Values estimated by a neural network for known or invented materials (not first-principles results)

We ran ML-r²SCAN+rVV10 with HSE06 band edges on single-layer WSi2N4 in contact with Ru (10-11) (remark: this method failed a lab check) and found that its Schottky barrier to the conduction band is 0.61 eV.
When monolayer SnO on Zn(10-10) is calculated with ML-r²SCAN+rVV10 with HSE06 band edges (remark: this method failed a lab check), the Schottky barrier to the conduction band is 1.80 eV.
We ran ML-r²SCAN+rVV10 with HSE06 band edges on single-layer PtSe2 in contact with NbSe2 (remark: this method failed a lab check) and found that its Schottky barrier to the conduction band is 1.34 eV.
When single-layer ZrNCl in contact with Zn (0001) is calculated with ML-r²SCAN+rVV10 with HSE06 band edges (remark: this method failed a lab check), the Schottky barrier to the conduction band is 0.20 eV.
We ran ML-r²SCAN+rVV10 with HSE06 band edges on monolayer GeS on Sn(101) (remark: this method failed a lab check) and found that its Schottky barrier to the conduction band is 1.02 eV.
When single-layer PtS2 in contact with VSe2 is calculated with ML-r²SCAN+rVV10 with HSE06 band edges (remark: this method failed a lab check), the Schottky barrier to the conduction band is 0.94 eV.
We ran ML-r²SCAN+rVV10 with HSE06 band edges on single-layer WSi2N4 in contact with Sn (101) (remark: this method failed a lab check) and found that its Schottky barrier to the conduction band is 1.09 eV.
When single-layer WSe2 in contact with Ti3C2Cl2 is calculated with ML-r²SCAN+rVV10 with HSE06 band edges (remark: this method failed a lab check), the Schottky barrier to the conduction band is 1.14 eV.
When monolayer GeSe on Hf(0001) is calculated with ML-r²SCAN+rVV10 with HSE06 band edges (remark: this method failed a lab check), the Schottky barrier to the conduction band is 1.15 eV.
When single-layer WSSe (Se side down) in contact with VTe2 is calculated with ML-r²SCAN+rVV10 with HSE06 band edges (remark: this method failed a lab check), the Schottky barrier to the conduction band is 1.49 eV.
When monolayer TiS3 on Rh(111) is calculated with ML-r²SCAN+rVV10 with HSE06 band edges (remark: this method failed a lab check), the Schottky barrier to the conduction band is 0.21 eV.
When monolayer SnO on Sc(0001) is calculated with ML-r²SCAN+rVV10 with HSE06 band edges (remark: this method failed a lab check), the Schottky barrier to the conduction band is 1.61 eV.
When single-layer ZrS3 in contact with Al (100) is calculated with ML-r²SCAN+rVV10 with HSE06 band edges (remark: this method failed a lab check), the Schottky barrier to the conduction band is 0.11 eV.
When single-layer MoSSe (S side down) in contact with Zr (10-10) is calculated with ML-r²SCAN+rVV10 with HSE06 band edges (remark: this method failed a lab check), the Schottky barrier to the conduction band is 0.90 eV.
We ran ML-r²SCAN+rVV10 with HSE06 band edges on monolayer phosphorene on VSe2 (remark: this method failed a lab check) and found that its Schottky barrier to the conduction band is 1.17 eV.
When monolayer HfSe2 on Pd(110) is calculated with ML-r²SCAN+rVV10 with HSE06 band edges (remark: this method failed a lab check), the Schottky barrier to the conduction band is 0.40 eV.